Surrogate-model predictions

At the surrogate HSE06 level, Si substituting for Ga beside a Re_Ga substitution in monoclinic Ga2O3 shows a fixed-charge binding energy (q = +1) of 0 eV.

According to ML-HSE06, substitutional Sn on the Si site in the first coordination shell of one Se atom in place of a host O atom in α-quartz SiO2 has a binding energy (positive if they attract) (Se_O(0) + Sn_Si(-1) → Se_O–Sn_Si(-1)) of 0.78 eV.

At the estimated HSE06 level, a single S atom replacing F adjacent to one Al atom in place of a host Ca atom in CaF2 in Fm-3m (remark: shallow levels aren't counted) shows a thermodynamic charge transition level (+5/+4) from the valence band of 0.43 eV.

According to ML-predicted HSE06, a complex of a V_As vacancy and a Cl interstitial in zinc-blende AlAs has a binding energy (positive if they attract) (v_As(+1) + Cl_i(+1) → v_As–Cl_i(+2)) of 1.54 eV.